Surrogate-model predictions

film of tetragonal HfO$_2$ (100) on rhombohedral MgPdF$_6$ (01-12) by estimated r2SCAN+rVV10 -> work of separation W$_{sep}$ 0.9 J m-2